Surrogate-model predictions

Task: estimate the ML-predicted HSE06 result for the complex formed by substitutional Be on the Si site and substitutional P on the O site in sinoite (Si2N2O).
Answer: binding energy (positive if they attract) (Be_Si(-2) + P_O(0) → Be_Si–P_O(-2)) 0.35 eV

Q: What does ML-predicted HSE06 give for Sc on Mg's site next to interstitial Cl in MgO (space group Fm-3m)?
A: The binding energy (positive if they attract) (between neutral defects) is 2.78 eV.

Task: estimate the ML-HSE06 result for the complex formed by interstitial Li and interstitial Li in diamond-cubic Ge.
Answer: binding energy (positive if they attract) (Li_i(+1) + Li_i(+1) → Li_i–Li_i(+2)) -0.24 eV

Q: What does ML-estimated r2SCAN give for the Re–vacancy pair moving on the N sublattice in rock-salt ZrN (space group Fm-3m)?
A: The migration barrier is 3.96 eV.

Task: estimate the ML-r2SCAN result for Se diffusing interstitially in bixbyite Y2O3 (space group Ia-3) (charge state 0).
Answer: migration barrier 1.12 eV

Task: estimate the ML-estimated r2SCAN result for W diffusing interstitially in zinc-blende GaAs (space group F-43m) (charge state +2).
Answer: migration barrier 1.3 eV

Q: What does surrogate HSE06 give for the complex formed by substitutional Ca on the Hf site and substitutional F on the O site in ferroelectric orthorhombic HfO2?
A: The binding energy (positive if they attract) (Fermi level at the host's own trapped hole's level) is 0.55 eV.

Q: What does ML-predicted HSE06 give for C on O's site next to interstitial Fe in rutile TiO2 (space group P42/mnm) (remark: shallow levels aren't counted)?
A: The transition level below conduction band (+8/+7) is 1.63 eV.

Q: What does ML-predicted HSE06 give for the complex formed by substitutional C on the O site and interstitial Co in A-La2O3?
A: The binding energy (positive if they attract) (C_O(-2) + Co_i(0) → C_O–Co_i(-2)) is 0.64 eV.

Task: estimate the ML-estimated HSE06 result for a vacancy of C next to interstitial Mn in 4H-SiC (space group P63mc) (remark: shallow levels aren't counted).
Answer: transition level above valence band (0/-1) 2.48 eV

Task: estimate the ML-estimated HSE06 result for P on N's site next to S on N's site in wurtzite AlN (space group P63mc) (remark: shallow levels aren't counted).
Answer: transition level above valence band (+3/+2) 0.22 eV

Task: estimate the estimated HSE06 result for the complex formed by interstitial K and interstitial Ni in alpha-quartz GeO2 (remark: shallow levels aren't counted).
Answer: transition level above valence band (+2/+1) 2 eV

Task: estimate the surrogate HSE06 result for Re on Ga's site next to interstitial Mn in β-Ga2O3 (space group C2/m) (remark: shallow levels aren't counted).
Answer: transition level above valence band (+3/+2) 2.2 eV

Task: estimate the estimated HSE06 result for F on Se's site next to interstitial K in zinc-blende ZnSe (space group F-43m) (remark: shallow levels aren't counted).
Answer: transition level below conduction band (+2/0) 0.64 eV

Task: estimate the ML-estimated r2SCAN result for the W–vacancy pair moving on the Cd sublattice in zinc-blende CdTe (space group F-43m) (charge state -3).
Answer: migration barrier 1.66 eV

Q: What does surrogate HSE06 give for the complex formed by substitutional Ga on the Al site and substitutional Sn on the Al site in α-Al2O3 (space group R-3c)?
A: The binding energy (positive if they attract) (between neutral defects) is 0.03 eV.

Task: estimate the estimated HSE06 result for the complex formed by substitutional B on the Ga site and interstitial Mn in wurtzite GaN (space group P6_3mc).
Answer: binding energy (positive if they attract) (between neutral defects) 1.07 eV

Task: estimate the estimated HSE06 result for the complex formed by a substitutional Ga dopant and interstitial N in Si-I.
Answer: binding energy (positive if they attract) (Ga_Si(-1) + N_i(+1) → Ga_Si–N_i(0)) 0.93 eV

Task: estimate the ML-predicted HSE06 result for the complex formed by substitutional Cl on the S site and substitutional Ga on the Mo site in molybdenite (MoS2) (space group P6_3/mmc) (remark: shallow levels aren't counted).
Answer: transition level below conduction band (-1/-2) 0.57 eV

Q: What does ML-estimated HSE06 give for the complex formed by substitutional C on the Zr site and substitutional Zn on the Zr site in ordered Hf0.5Zr0.5O2 (space group Pc) (modeled as an ordered alloy) (remark: shallow levels aren't counted)?
A: The transition level above valence band (+3/+2) is 0.39 eV.

Task: estimate the ML-HSE06 result for the complex formed by substitutional Ta on the In site and interstitial Be in cubic In2O3.
Answer: binding energy (positive if they attract) (Fermi level at the conduction band's bottom) -0.74 eV

Task: estimate the ML-estimated HSE06 result for the complex formed by substitutional In on the Ga site and a vacant P site in cubic GaP (remark: shallow levels aren't counted).
Answer: transition level above valence band (-1/-2) 2.01 eV

Task: estimate the ML-estimated HSE06 result for Al on Sn's site next to Mn on Sn's site in rutile SnO2 (space group P42/mnm).
Answer: binding energy (positive if they attract) (Al_Sn(-1) + Mn_Sn(0) → Al_Sn–Mn_Sn(-1)) 0.13 eV

Q: What does ML-HSE06 give for the complex formed by substitutional F on the Se site and substitutional La on the W site in 2H-WSe2 (space group P6_3/mmc) (remark: shallow levels aren't counted)?
A: The transition level above valence band (0/-1) is 0.7 eV.

Q: What does estimated HSE06 give for the complex formed by substitutional La on the B site and a vacant N site in h-BN (space group P6_3/mmc)?
A: The binding energy (positive if they attract) (La_B(+1) + v_N(+1) → La_B–v_N(+2)) is 3.09 eV.

Q: What does ML-HSE06 give for La on Sn's site next to interstitial O in alpha-SnO (space group P4/nmm)?
A: The binding energy (positive if they attract) (between neutral defects) is 0.68 eV.

Q: What does ML-HSE06 give for the complex formed by substitutional Ge on the Zn site and substitutional Sn on the Zn site in wurtzite ZnO (remark: shallow levels aren't counted)?
A: The transition level above valence band (+1/0) is 2.53 eV.

Task: estimate the ML-estimated HSE06 result for La on Si's site next to a vacancy of Hf in HfSiO4 (space group I41/amd).
Answer: binding energy (positive if they attract) (La_Si(-1) + v_Hf(-2) → La_Si–v_Hf(-3)) 1.8 eV

Q: What does estimated HSE06 give for Na on In's site next to Sc on In's site in zinc-blende InP (space group F-43m)?
A: The binding energy (positive if they attract) (Na_In(0) + Sc_In(0) → Na_In–Sc_In(0)) is 0.11 eV.

Task: estimate the ML-estimated HSE06 result for Ca on Si's site next to F on O's site in alpha-quartz SiO2 (space group P3221).
Answer: binding energy (positive if they attract) (Ca_Si(0) + F_O(+1) → Ca_Si–F_O(+1)) 2.34 eV

Q: What does ML-predicted HSE06 give for Ga on Si's site next to S on Ge's site in zinc-blende SiGe (space group F-43m) (an ordered alloy) (remark: shallow levels aren't counted)?
A: The transition level above valence band (0/-1) is 1.05 eV.

Q: What does ML-HSE06 give for the complex formed by a substitutional As dopant and a substitutional Cl dopant in diamond (C)?
A: The binding energy (positive if they attract) (Fermi level at the valence band's top) is -3.13 eV.